CsCaCO3Cl (No. 189) — ML-estimated unit-cell parameter a: 5.95 Angstrom
CaBeH4O4 [No. 142] displays an ML-estimated a-axis length of 0.726 nm.